BaYAlTe₄ (P1̄, triclinic), 300 K / ML-r2SCAN+rVV10 / isotopically pure lattice thermal conductivity 0.95 W/(m K)
interface between AuCu and AlGaN₂(0001̄) / ML-r2SCAN / interface energy 1.85 J/m²
BLaO₃ (R3c, rhombohedral) / ML-r2SCAN+rVV10 / predicted band gap 5.10 eV
LaAl0.5Y0.5O3/CaZrO3 on SrZr0.75Sn0.25O3(001) / an ML model of a dielectric-dependent hybrid + SOC (remark: this method failed a lab check) / electron barrier from the first layer into the second -1.04 eV
Sr₂Ge₃TeO₉ (C2/m, monoclinic) / ML-HSE06 / predicted band gap 2.40 eV
Lu₃Sc₂Ga₃O₁₂ garnet (100) surface / ML-r2SCAN / ionization energy 5.73 eV
Na₂O(111) [Fm3̄m] with a NiSb(0001) [P6₃/mmc] overlayer / ML-r2SCAN+rVV10 with HSE06 band edges (remark: this method failed a lab check) / electron barrier 1.32 eV
high-temperature BaGeO₃, Cl substituting for O, defect formation energy minimized over growth conditions / ML-r2SCAN with HSE06 band edges (remark: further charges may be stable) / formation energy with Fermi level in mid gap 1.25 eV
Y₂SeO₆ (I4₁/acd, tetragonal) / ML-r2SCAN+U, with HSE06's ε∞ / static dielectric constant 13.1
SrLa2SbN (P4/mmm) / ML-HSE06 / predicted band gap 0.00 eV
P3121 BaZnO2(0001) on Pnnm FeP2(010) / ML-r2SCAN+rVV10 (remark: this method failed a lab check) / work of separation 1.51 J/m²
TiC(100)/PtSe₂ monolayer junction / ML-r2SCAN+rVV10 with HSE06 band edges (remark: this method failed a lab check) / electron barrier 0.65 eV